Calculated results with some random noise added

HfO₂ (space group Pca2₁, No. 29), complex of tantalum on the hafnium site and lanthanum on the hafnium site; approximate HSE06 (remark: some electrons of La_Hf–Ta_Hf(-4) may be the host's own; La_Hf–Ta_Hf(-4) may not be converged); trap level Et − Ev (3-/4-): 5.75 eV
wurtzite AlN (space group P63mc), O on N's site next to interstitial N; approximate HSE06 (remark: O_N–N_i(+3) is lower with its parts further apart; the host may rearrange around O_N–N_i(+3); O_N–N_i(+2) is lower with its parts further apart; the host may rearrange around O_N–N_i(+2)); trap level Et − Ev (3+/2+): 0.19 eV
alpha-Al₂O₃, complex of carbon on the oxygen site and carbon on the aluminum site; approximate HSE06 (remark: the host may rearrange around C_Al–C_O(+4); a level of C_Al–C_O may be missing); trap level Et − Ev (4+/3+): 1.89 eV
diamond cubic Si (space group Fd-3m), Se on Si's site; approximate HSE06; trap level Et − Ev (2+/1+): 0.26 eV